Q: What does ML-hybrid DFT (HSE06) give for Mo2DyFrO8 [#131]?
A: The high-frequency dielectric constant is 3.2.

Task: estimate the ML-r2SCAN+rVV10 result for amorphous Si28S72 (remark: a learned potential made the glass).
Answer: formation energy per atom (E_form) -0.5 eV atom⁻¹

Q: What does ML-HSE06 + spin-orbit coupling give for HgxZn1−xTe (x = 0.625)/MgSe, (001) orientation, at the in-plane lattice constant of CdTe (remark: this method failed a lab check)?
A: The CBM of the second layer relative to the first layer is 1.1 eV.

Q: What does ML-DFT (r2SCAN) give for TaP2 [Cc]?
A: The orientation-averaged linear expansion coefficient α(300 K) is 6 ×10⁻⁶ K⁻¹.

Q: What does ML-DFT (r2SCAN) give for melt-quenched amorphous Sc2O3/Y2O3-doped SiO2 (12.5 mol% Sc2O3 and 6.5 mol% Y2O3) (remark: a learned potential made the glass)?
A: The formation energy per atom (ΔEf) is -3.1 eV atom⁻¹.

Task: estimate the ML-r2SCAN, quasi-harmonic to first order result for GaVO4 [Cmcm].
Answer: r²SCAN orientation-averaged coefficient of linear thermal expansion at 300 K 7 ×10⁻⁶ K⁻¹

Q: What does ML-r2SCAN+rVV10 give for a-Si10Sb4Te81Se5 (remark: a learned potential made the glass)?
A: The elastic modulus (E) is 18 GPa.

Q: What does ML-DFT (r2SCAN) give for the dilute limit of Co doping in body-centered cubic Ta?
A: The enthalpy of solution from the pure element is 0.3 eV.

Task: estimate the ML-DFT (r2SCAN) result for BO [#14].
Answer: estimated band gap 3.4 eV

Q: What does ML-HSE06 on a learned potential's paths give for strontium vacancy (V_{Sr}) diffusion in CuCaSrO3 [#44] (ion charge: 2, path: the easiest)?
A: The activation energy for migration is 1.6 eV.

Q: What does ML-DFT (r2SCAN) give for InB15As8P8 [#5] (300 K)?
A: The kL (no isotope scattering) is 82 W/mK.

Q: What does ML-DFT (r2SCAN) give for Ca5C4S [Cm]?
A: The electron-phonon resistivity at 300 K is 59 micro-ohm cm.

Q: What does ML-DFT (r2SCAN) give for Sn6PdLa2 [#38]?
A: The shear modulus is 37 GPa.

Task: estimate the ML-DFT (r2SCAN) result for the Fr2SeO3(11-20) surface [#164].
Answer: surface energy γ 0.2 J/m^2

Q: What does ML-BEEF-vdW, on RPBE's structures give for the IrNiFe2(116) surface [#139]?
A: The ΔE_CO* (BEEF-vdW) is -1.8 eV.

Q: What does ML-PBEsol+U give for RhMg2O4 [#141]?
A: The high-frequency dielectric constant is 7.7.

Q: What does ML-r2SCAN with HSE06 band edges give for Y on O's site in LaVO4 [P21/c] (remark: further charges may be stable)?
A: The (1+/0) thermodynamic transition level above the valence band edge is 3.9 eV.

Q: What does ML-r2SCAN+rVV10 give for Ba2GeBi5Te4IrPd [#82]?
A: The shear modulus is 18 GPa.

Q: What does ML-DFT (PBEsol) give for the CrHf5Sb2(301) surface [#140]?
A: The work function φ is 3.9 eV.

Task: estimate the ML-HSE06 + spin-orbit coupling result for ZnS1−xTex (x = 0.6875)/Si1−xGex (x = 0.125), (110) orientation, at the in-plane lattice constant of Si (remark: this method failed a lab check).
Answer: CBM of the second layer relative to the first layer -0.2 eV

Q: What does ML-hybrid DFT (HSE06) give for a copper monovacancy (VCu) in CdCu2GeSeTe3 [#8] (remark: further charges may be stable)?
A: The (0/1-) thermodynamic transition level above the valence band edge is 0.0 eV.

Q: What does ML-r2SCAN+rVV10 with HSE06 band edges give for 1L MoSSe (Se side down) in contact with Fe(110) (remark: this method failed a lab check)?
A: The Schottky barrier Φn is 0.9 eV.

Task: estimate the ML-r2SCAN and r2SCAN+rVV10 result for CdInBr3 [Pnma].
Answer: static k value 23

Task: estimate the ML-HSE06 + spin-orbit coupling result for Al0.625Ga0.375As0.875P0.125/AlAs, (110) orientation, at the in-plane lattice constant of Si0.75Ge0.25 (remark: this method failed a lab check).
Answer: VBM of the first layer relative to the second layer 0.2 eV

Q: What does ML-RPBE give for the Sn6InS8(0001) surface [#148]?
A: The RPBE-calculated oxygen adsorption energy ΔE_O* is 1.1 eV.

Q: What does ML-r2SCAN+rVV10 give for amorphous Hf51Sb25S24 (remark: a learned potential made the glass)?
A: The formation energy per atom (E_form) is -0.8 eV atom⁻¹.

Q: What does ML-r2SCAN+rVV10 with HSE06 band edges give for the interface between NiAl(110) and corundum-type Al2O3(11−20)?
A: The Schottky barrier Φn is 3.2 eV.

Q: What does ML-r2SCAN+rVV10 give for a-(SiO2)0.773(Al2O3)0.153(Bi2O3)0.074 (remark: a learned potential made the glass)?
A: The mass per unit volume is 3.1 g/cm^3.

Q: What does ML-DFT (r2SCAN) give for RaSi2S5 [Fd-3m]?
A: The hole eff. mass is 2.2 m_0.

Task: estimate the ML-DFT (r2SCAN) result for RbMg9BH5BrF16 [P21/c].
Answer: hole eff. mass 11 m_0

Task: estimate the ML-DFT (r2SCAN) result for ScAg2TeO6 [#35] (remark: without LO-TO splitting).
Answer: top zone-centre optical mode 703 cm⁻¹

Task: estimate the ML-DFT (r2SCAN) result for largely disordered IrTi deposited on a-Al2O3 (remark: a learned potential made the glass; this method failed a lab check).
Answer: EWF 4.1 eV